orthorhombic Bi3SbO7 (Cmcm, #63) by ML-DD-r2SCANH with spin-orbit coupling -> estimated energy band gap 3.29 eV
monoclinic ZnInGaTe3S (C2, #5) by ML-HSE06 hybrid DFT -> estimated energy band gap 1.78 eV
rhombohedral manganese niobium vanadium oxide (MnNb5V3O14) (R32, #155) by ML-HSE06 hybrid DFT -> estimated energy band gap 1.36 eV
CaIr2PdSe2 (Immm) by ML-HSE06 hybrid DFT -> estimated energy band gap 0.00 eV
orthorhombic Sb2SeS2 (Pnma, #62) by ML-HSE06+D3 -> estimated energy band gap 1.09 eV
Ba2HfF8 (Pnma) by ML-HSE06 hybrid DFT -> estimated energy band gap 9.31 eV
YZr3C2S2 (P3m1) by ML-HSE06 hybrid DFT -> estimated energy band gap 0.00 eV
SrLa4ON4 (I4/mmm) by ML-HSE06 hybrid DFT -> estimated energy band gap 0.90 eV
monoclinic potassium sodium beryllium chloride (KNaBeCl4) (P2_1/m, #11) by ML-HSE06 hybrid DFT -> estimated energy band gap 6.90 eV
Sr2LaWO6 (C2/m) by ML-HSE06 hybrid DFT -> estimated energy band gap 1.28 eV
orthorhombic Ba4Ga2Sb2Pd2SeS11 (Pmmn, #59) by an ML model of an optimally tuned hybrid with spin-orbit coupling -> estimated energy band gap 2.30 eV
trigonal cesium sodium telluride (CsNaTe2) (P-31m, #162) by ML-HSE06 hybrid DFT -> estimated energy band gap 1.24 eV
triclinic Ge3MoSe6 (P1, #1) by ML-G0W0 with spin-orbit coupling -> estimated energy band gap 1.15 eV
monoclinic tantalum molybdenum telluride (TaMoTe4) (C2/c, #15) by ML-HSE06 hybrid DFT -> estimated energy band gap 0.00 eV
orthorhombic Rb2Mn(SO4)F3 (Pbcn, #60) by ML-HSE06 hybrid DFT -> estimated energy band gap 3.58 eV
triclinic C8H7CoP3OSe2 (P-1, #2) by ML-HSE06 hybrid DFT -> estimated energy band gap 2.64 eV